The numbers that follow are not calculations or measurements: all are machine-learned estimates of what the specified method would give. Some random noise has been added.

Turning to Cu on the Si site next to an interstitial Ti atom in 4H-silicon carbide (P6_3mc, no. 186), the ML-HSE06 binding energy (positive if they attract) (between neutral defects) amounts to 5.33 eV.
The value we adopt for the ML-HSE06 binding energy (positive if they attract) (between neutral defects) of Mn on Al's site next to interstitial Sc in theta-Al2O3 (C2/m) is 3.1 eV.
Checked the ML-HSE06 binding energy (isolated defects minus complex) for neutral pair from neutral constituents for a pair made of a vacancy on the P sublattice and Sc at an interstitial site (V_P–Sc_i) in indium monophosphide (InP) and got 1.42 eV.
Result for the complex formed by a vanadium interstitial and a substitutional tungsten atom in C (Fd$\bar{3}$m), ML-HSE06 level, binding energy (positive if they attract) (between neutral defects): about 4.89 eV.
For the complex binding energy (sum of the two neutral formation energies minus that of the neutral pair) of a pair of adjacent defects in monolayer WS2 comprising an adsorbed Ru atom and the B adatom, ML-HSE06 yields 3.5 eV.
The E_bind (neutral pair from neutral constituents, isolated defects minus complex) obtained with ML-HSE06 for H on N's site next to O on N's site in BN (F-43m) is 3.2 eV.
[ML-HSE06] The binding energy (positive if they attract) (between neutral defects) for interstitial Ni paired with a vacancy on the O sublattice in B4 zinc oxide is about 1.40 eV.
Question: For an adsorbed Ni atom as a nearest neighbour of Bi substituting for Mo in monolayer MoTe2, what is the defect-pair binding energy (all species neutral, positive for attraction) in ML-HSE06? Answer: 1.8 eV.
This section concerns an interstitial F atom paired with an interstitial Nb atom (Fᵢ–Nbᵢ) in zircon-type HfSiO₄, whose association energy (> 0 is attractive) for neutral pair from neutral constituents in ML-HSE06 is 6.0 eV.
Entry for Cu on Cd's site next to interstitial Ag in zinc-blende CdTe (F-43m): ML-HSE06 binding energy (positive if they attract) (between neutral defects) = 1.3 eV.
The ML-HSE06 result for the binding energy (positive if they attract) (between neutral defects) of a pair made of substitutional bismuth on the nitrogen site and substitutional hydrogen on the nitrogen site in β-Si3N4 is 2.0 eV.
For a vacancy of Te next to P on Zn's site in ZnTe (F-43m), we find the ML-HSE06 pairing energy (positive if bound) for neutral pair from neutral constituents to be about 2.2 eV.
In this work, the binding energy E<sub>b</sub> (> 0 is attractive) for neutral pair from neutral constituents for Cl on N's site next to P on N's site in h-BN (P63/mmc) at the ML-HSE06 level is 2.10 eV.
ML-HSE06 puts the binding energy E_b (neutral defects, positive = bound) for interstitial Cr next to interstitial H in 2H-WSe2 (P63/mmc) at 0.7 eV.
The value we adopt for the ML-HSE06 E_b (neutral pair from neutral constituents, positive means attraction) of C on Te's site next to interstitial Zn in zinc-blende CdTe (F-43m) is about 2.3 eV.
At the ML-HSE06 level, the binding energy (positive if they attract) (between neutral defects) for the vacancy–Co complex (VO–CoTi) in tetragonal TiSrO3 is about 3.4 eV.
Our ML-HSE06 estimate of the binding energy (positive if they attract) (between neutral defects) for H on O's site next to W on In's site in bixbyite In2O3 (Ia-3) is about -1.8 eV.
